# Predictions of a model fitted to DFT (not first-principles results)

compound  functional  remark  formation energy [eV/atom]
amorphous Ga₀.₆₈Ti₀.₃₂O₁.₆₆  ML-r2SCAN+rVV10  a learned potential made the glass  -2.47
amorphous Ta₀.₄₃Ag₀.₁₁Zn₀.₀₉Se₀.₃₇  ML-r2SCAN+rVV10  a learned potential made the glass  -0.34
amorphous Hf₀.₅₉Al₀.₁₅Y₀.₁₅Ti₀.₁₁O₁.₈₅  ML-r2SCAN+rVV10  a learned potential made the glass  -3.65
Fe₀.₈₂Co₀.₀₆Si₀.₀₇P₀.₀₅ glass  ML-r2SCAN  a learned potential made the glass  -0.01
amorphous La₀.₆₉Sc₀.₁₆Nb₀.₁₅O₁.₆₅  ML-r2SCAN+rVV10  a learned potential made the glass  -3.62
amorphous Sn49In30Zn13Zr8 oxide  ML-r2SCAN+rVV10  a learned potential made the glass  -1.91
Y₀.₅₇Fe₀.₂₈Al₀.₁₅ glass  ML-r2SCAN  a learned potential made the glass  0.06
Fe₀.₇₂Zr₀.₁₂Cr₀.₀₉Si₀.₀₇ glass  ML-r2SCAN  a learned potential made the glass  0.07